Rough figures, taken from calculations and perturbed at random.

When a Mg–Si defect pair (Mg_Al–Si_Al) in rhombohedral LaAlO3 is treated with approximate DFT-HSE06, the binding energy (positive if they attract) (Mg_Al(0) + Si_Al(+1) → Mg_Al–Si_Al(+1)) is about -0.15 eV.
[approximate PBE0] The binding energy (positive if they attract) (N_O(+2) + W_In(+3) → N_O–W_In(+5)) for N on O's site next to W on In's site in InGaZnO4 (P2/m, an ordered alloy) (remark: N_O–W_In(+5) is lower with its parts further apart; the host may rearrange around N_O–W_In(+5); N_O–W_In(+5) may not be converged; the host may rearrange around N_O(+2); W_In(+3) may not be converged) is 0.07 eV.
Density functional theory with approximate DFT-HSE06 puts the binding energy (positive if they attract) (C_Ga(+1) + Li_Ga(-2) → C_Ga–Li_Ga(-1)) for a C–Li defect pair (C_Ga–Li_Ga) in α-GaN at 1.6 eV.
Method: approximate PBE0; property: binding energy (positive if they attract) (F_O(+1) + H_i(+1) → F_O–H_i(+2)); structure: a F–H defect pair (F_O–H_i) in monoclinic ordered Hf0.5Zr0.5O2 (Pc, monoclinic, compositionally ordered alloy); value: -0.10 eV.
The approximate DFT-HSE06 prediction for the binding energy (positive if they attract) (S_O(0) + v_Si(0) → S_O–v_Si(0)) of a S–vacancy defect pair (S_O–Vac_Si) in α-quartz SiO2 is about 6.8 eV.
Going by approximate DFT-HSE06, the binding energy (positive if they attract) (Ge_C(0) + v_C(+1) → Ge_C–v_C(+1)) for Ge on C's site next to a vacancy of C in C (Fd-3m) should be 5.78 eV.
Applied to C on Al's site next to interstitial H in α-Al2O3 (R-3c) (remark: C_Al–H_i(-2) has rearranged away from the named sites), approximate DFT-HSE06 gives the binding energy (positive if they attract) (C_Al(-1) + H_i(-1) → C_Al–H_i(-2)) as about 3.5 eV.
We report the approximate DFT-HSE06 binding energy (positive if they attract) (Fermi level at mid-gap) for a B–vacancy defect pair (B_Si–Vac_N) in sinoite (Si2N2O) (remark: B_Si–v_N can rearrange into a lower defect; v_N(0) can rearrange into a lower defect; v_N can rearrange into a lower defect) as 3.16 eV.
Next is a vacancy–H defect pair (Vac_As–H_i) in zinc blende AlAs (F-43m, cubic), where approximate DFT-HSE06 puts the binding energy (positive if they attract) (v_As(-1) + H_i(-1) → v_As–H_i(-2)) at about 0.85 eV.
Density functional theory with approximate PBE0 puts the binding energy (positive if they attract) (Ta_Hf(+1) + v_Hf(-1) → Ta_Hf–v_Hf(0)) for Ta on Hf's site next to a vacancy of Hf in HfZrO4 (Pc, an ordered alloy) (remark: the host may rearrange around Ta_Hf–v_Hf(0); the host may rearrange around v_Hf(-1); v_Hf can rearrange into a lower defect) at about 0.49 eV.
Estimated binding energy (positive if they attract) (W_In(+3) + Zr_In(+1) → W_In–Zr_In(+4)) for W on In's site next to Zr on In's site in bixbyite In2O3 (Ia-3) (approximate DFT-HSE06): about -0.99 eV.
